All results below come from a machine-learned surrogate that estimates what the named method would give; none is a calculation or measurement. Some random noise has been added.

The short answer is that the ML-estimated r2SCAN meta-GGA interfacial dopant segregation energy for interstitial C at the boundary between Si(111) and a film of RhGa (relaxed from COD 1540930) (remark: an idealized interface) is about -1.5 eV.
In this work, the best-site segregation energy for interstitial O at the plane of contact between a-Ti$_{0.8}$Zr$_{0.2}$O$_2$ and Ge(001) (remark: an idealized interface; a learned potential made the glass) at the ML-estimated r2SCAN meta-GGA level is -1.4 eV.
The bulk-to-interface transfer energy (dopant energy at the best interface site minus that in the semiconductor) obtained with ML-estimated r2SCAN meta-GGA for an extra Pd atom between lattice sites at the junction of Ti (hcp) and Ge(110) (remark: an idealized interface) is about -1.68 eV.
The value we adopt for the ML-estimated r2SCAN meta-GGA segregation energy per atom (most stable interface position minus a position inside the semiconductor) of the Sn/Ge(111) heterointerface hosting S at a site normally held by Ge (remark: an idealized interface) is about -2.2 eV.
For Bi on a host lattice site at the Ge(110) face beneath a layer of Co (remark: an idealized interface), the ML-estimated r2SCAN meta-GGA interface segregation energy is -1.1 eV.
The best-site segregation energy for an interface between HfMo$_2$ (relaxed from COD 1522747) and Si(110) containing interstitial F (remark: an idealized interface), according to ML-estimated r2SCAN meta-GGA, is -1.4 eV.
Modelling substitutional S on the Si site at the interface between ErZn$_{12}$ and SiGe(110) (remark: an idealized interface) with ML-estimated r2SCAN meta-GGA, one finds that the best-site segregation energy is -2.58 eV.
For an extra B atom between lattice sites at the interface that Si(001) forms with Cu$_3$Se$_2$ (remark: an idealized interface), the ML-estimated r2SCAN meta-GGA segregation energy per atom (most stable interface position minus a position inside the semiconductor) is -2.89 eV.
At the ML-estimated r2SCAN meta-GGA level, the dopant segregation energy (best interface site relative to the semiconductor interior, negative if the interface is preferred) for interstitial F placed at the HfH$_2$-on-Si(001) interface (remark: an idealized interface) is -1.2 eV.
Note on the Mn interstitial at the interface of Si(110) with an overlayer of Sc$_3$RuC$_4$ (remark: an idealized interface): segregation energy (energy change on moving the dopant from inside the semiconductor to its most stable interface site) with ML-estimated r2SCAN meta-GGA is about -1.47 eV.
The ML-estimated r2SCAN meta-GGA segregation energy per dopant atom for one Co atom in an interstitial position located at the Si(111)/Zn boundary (remark: an idealized interface) is about -1.42 eV.
What does ML-estimated r2SCAN meta-GGA give for the dopant segregation energy of P on the Si sublattice at the V$_3$Si/SiGe(001) interface (remark: an idealized interface)? about -2.11 eV.
